Estimates, from a fitted model

Columns: ML-estimated band gap [electronvolts]; ML-estimated θ_D [kelvin]; ML-estimated bulk modulus [GPa]
Ag2Al2Sb2Se3Cl8 | 2.44 148 16.1
sodium lithium bismuth oxide (NaLi2BiO3) | 3.28 308 40.8
K0.8Fe0.4Ni1.2Se2 | 0.56 186 28.8
indium silver phosphide (InAgP2) (space group P3m1) | 0.66 249 74
GaSb0.99P0.01 | 0.68 271 57
Cl10PdSe2 | 2.16 153 10.3
rubidium cadmium indium sulfide (RbCd4In5S12) | 2.34 217 47.2
Ag4Se13Si2Sm4Sn | 1.82 203 52
zinc cadmium phosphide (Zn2.27Cd0.73P2) | 1.13 292 70
barium calcium iron oxide (Ba2Ca2Fe4O10) (space group P2_1/c) | 1.97 430 117
Mg0.1Zn0.9GeP2 | 1.99 425 78
Cd0.2Ga0.96Sb0.8Te0.04 | 0.60 235 55
sodium palladium nitride (Na2PdN2) | 1.09 362 57
Sr0.85Ba0.15CuNd2O5 | 2.18 395 127
Sr2Sb7Pb3Cl3O18 | 2.85 287 64
MgO7S2 | 8.14 444 36.0